- Zr$_{2}$Ga contact to germanium(110): ML-r²SCAN with HSE06 band edges (remark: this method failed a lab check) barrier height Φ$_{Bn}$ 0.51 eV
- Rh$_{2}$BiAgLa$_{4}$Se$_{7}$ in No. 156: ML-r²SCAN shear modulus 22.2 GPa
- tetragonal tantalum dioxide (100) on top of monoclinic lanthanum niobate (010): ML-r²SCAN+rVV10 with HSE06 band edges (remark: this method failed a lab check) barrier height Φ$_{Bn}$ 0.73 eV
- a-Ge$_{39}$Sb$_{4}$Te$_{40}$Se$_{17}$: an ML model of a learned potential mass density 5.18 g/cc
- BiZn$_{2}$CuS$_{4}$ in No. 121, Cu_Zn + Zn_Cu antisite pair, charge: 0: ML-r²SCAN energy cost of swapping two nearby atoms -0.01 eV
- face-centered cubic silver(111)/cubic ruthenium monosilicide (110): ML-r²SCAN+rVV10 (remark: this method failed a lab check) W$_{sep}$ 2.49 J/m²
- MgIrAsO6 in P-31c: ML-PBEsol shear modulus 76 GPa
- W$_{3}$BaO$_{10}$ in No. 14, Na dopant on a Ba site: an ML model of the study of a defect (r²SCAN+rVV10, against HSE06's band edges) (remark: further charges may be stable) E$_{f}$(defect) at E$_{F}$ = (E$_{V}$ + E$_{C}$)/2 for the most favorable chemical potentials 1.02 eV
- a-Si$_{0.37}$Sc$_{0.34}$La$_{0.29}$O$_{1.007}$N$_{0.452}$: ML-HSE06 (remark: a learned potential made the glass) estimated electronic band gap taking tail states into account 4.04 eV
- Sn$_{3}$Pb$_{3}$Zr$_{10}$ (11$\bar{2}$0) surface in No. 189: ML-r²SCAN E$_{vac}$ − E$_{F}$ 4.24 eV
- K2MgH4 in Pnma: ML-r²SCAN (remark: without LO-TO splitting) highest phonon wavenumber at q = 0 (without LO–TO splitting) 1408 1/cm
- amorphous Al37Si35Zr28 oxide: ML-r²SCAN+rVV10 (remark: a learned potential made the glass) mass density 3.48 g/cc